Machine-learning estimates, not calculations

Within ML-HSE06, one Sb atom in place of a host Si atom with substitutional As on the Si site as its nearest neighbour in α-quartz SiO2 (P3221) is found to have a binding energy (positive if they attract) (Fermi level at mid-gap) of 1.02 eV. The nearest-neighbour pair of a single Al vacancy and Li on the Al sublattice in zinc-blende AlAs (F-43m) was studied in ML-estimated HSE06, where its binding energy when E_F lies at the valence band's top equals 1.02 eV. Within ML-estimated HSE06, a nearest-neighbor pair of a Cu_i interstitial and Ag substituting for Zr in m-ZrO2 (remark: shallow levels aren't counted) is found to have a depth of the +3/+2 level below the CBM of 5.09 eV. Within ML-estimated HSE06, substitutional Br on the Ge site adjacent to one Li atom in an interstitial position in diamond-cubic Ge (Fd-3m) is found to have a binding energy in the neutral charge state of 0.69 eV. The B_Mg-Re_Mg complex in rock-salt MgO was studied in ML-HSE06, where its stabilization energy of the pair in B_Mg(-1) + Re_Mg(-1) → B_Mg–Re_Mg(-2) equals 1.7 eV. A complex of the Mn_Hf substitutional defect and the Fe_Hf substitutional defect at nearest-neighbour separation in monoclinic HfO2 (P21/c) was studied in estimated HSE06 (remark: shallow levels aren't counted), where its transition level below conduction band (-2/-3) equals 2.66 eV. A single Zn atom replacing C and the Ni-on-C substitution on neighbouring sites in 4H-SiC was studied in ML-HSE06 (remark: shallow levels aren't counted), where its thermodynamic +2/+1 level above the valence band equals 0.49 eV. Within ML-predicted HSE06, the C-on-O substitution with Sr at a site normally held by Si as its nearest neighbour in Si2N2O (Cmc21) is found to have a binding energy (positive if they attract) (between neutral defects) of 2.32 eV. The Pd_Si-C_i complex in silicon was studied in surrogate HSE06 (remark: shallow levels aren't counted), where its +1/0 thermodynamic level below the CBM equals 0.96 eV. The Fe_Si-O_i complex in beta-Si3N4 was studied in estimated HSE06, where its binding energy for Fe_Si(-1) + O_i(-1) → Fe_Si–O_i(-2) equals 0.27 eV. A complex of a Sn_W substitution and an extra, interstitial cobalt atom in bulk 2H-WS2 was studied in surrogate HSE06 (remark: shallow levels aren't counted), where its transition level above valence band (0/-1) equals 0.06 eV. Within ML-predicted HSE06 hybrid DFT, vanadium diffusing interstitially in GaSb (+2 charge state) is found to have a migration barrier of 1.21 eV. Si occupying one O site as a nearest neighbour of the Ti-on-Ga substitution in β-Ga2O3 was studied in ML-HSE06 (remark: shallow levels aren't counted), where its depth of the +6/+5 level below the CBM equals 3.44 eV. The nearest-neighbour pair of Ga substituting for Ge and one Be atom in place of a host Ge atom in rutile GeO2 (P42/mnm) was studied in ML-HSE06 (remark: shallow levels aren't counted), where its depth of the -1/-2 level below the CBM equals 2.38 eV. Within surrogate HSE06, the Ag_Ga-K_i pair in wurtzite GaN (remark: shallow levels aren't counted) is found to have a 0/-1 charge-state transition energy above the VBM of 1.07 eV. Within ML-predicted HSE06, As on Zn's site next to Sb on Zn's site in wurtzite ZnO is found to have a binding energy of the +4 complex of -1.09 eV. A complex of Be substituting for Y and a Fe interstitial in cubic Y2O3 (Ia-3) was studied in estimated HSE06 (remark: shallow levels aren't counted), where its -2/-3 charge-state transition energy above the VBM equals 5.58 eV. The Ba-on-C substitution and the In-on-C substitution on neighbouring sites in diamond (C) was studied in ML-predicted HSE06 (remark: shallow levels aren't counted), where its -1/-2 level relative to the VBM equals 5.16 eV. The C_La-Y_La complex in hexagonal La2O3 was studied in ML-predicted HSE06 (remark: shallow levels aren't counted), where its thermodynamic +4/+3 level above the valence band equals 0.27 eV. Within ML-HSE06, Se_i with charge +2 in rhombohedral YOF is found to have an energy barrier for diffusion (excluding formation) of 1.58 eV. Within ML-estimated HSE06, a single Zn vacancy in the first coordination shell of substitutional P on the O site in InGaZnO4 (P2/m) (an ordered alloy) is found to have a stabilization energy of the pair in P_O(+3) + v_Zn(+1) → P_O–v_Zn(+4) of 5.45 eV. The Cu_Mo-F_i complex in 2H-MoS2 (P63/mmc) was studied in ML-predicted HSE06, where its binding energy (positive if they attract) (Cu_Mo(0) + F_i(-1) + h⁺ → Cu_Mo–F_i(0)) equals 0.51 eV. Within ML-estimated HSE06, the nearest-neighbour pair of Ge on the Zr sublattice and the Sc_Zr substitutional defect in ZrSiO4 (I41/amd) is found to have a binding energy (positive if they attract) (between neutral defects) of 0.29 eV. Within ML-estimated HSE06, a La_B substitution paired with a Nb_B substitution in bulk hexagonal BN is found to have a Fermi-level-dependent binding energy at the conduction band's bottom of 1.1 eV. The Sr_B-Cl_i pair in zinc-blende BAs was studied in ML-estimated HSE06, where its reaction energy gain for Sr_B(-1) + Cl_i(+1) → Sr_B–Cl_i(0) equals 1.29 eV. Within ML-predicted HSE06, a complex of a single Cl atom replacing O and Ta at a site normally held by Al at nearest-neighbour separation in theta-Al2O3 (C2/m) is found to have a binding energy of the +1 complex of 0.51 eV. Mg on Hf's site next to P on O's site in hafnon, HfSiO4 was studied in surrogate HSE06, where its binding energy (positive if they attract) (Fermi level at mid-gap) equals -0.14 eV. Within ML-predicted HSE06, a complex of interstitial Ca and N at a site normally held by F at nearest-neighbour separation in alpha-CaF2 is found to have a pair binding energy (N_F(+1) + Ca_i(+2) → N_F–Ca_i(+3)) of -0.68 eV. Within estimated HSE06, Ti occupying one Hf site paired with substitutional P on the O site at nearest-neighbour distance in HfZrO4 (Pc) (an ordered alloy) (remark: shallow levels aren't counted) is found to have a ε(+3/+1) above the valence band maximum of 2.71 eV. Na on Al moving with a neighbouring V_Al in Al (fcc) was studied in surrogate r2SCAN, where its diffusion barrier equals 1.12 eV. The K_Ti-V_Ti complex in anatase TiO2 was studied in ML-estimated HSE06 (remark: shallow levels aren't counted), where its -3/-5 thermodynamic level (from VBM) equals 2.15 eV. Within estimated r2SCAN, vacancy-mediated O diffusion in Ir (Fm-3m) (fcc, on Ir's site, paired with a vacancy of Ir) is found to have a migration energy of 1.56 eV.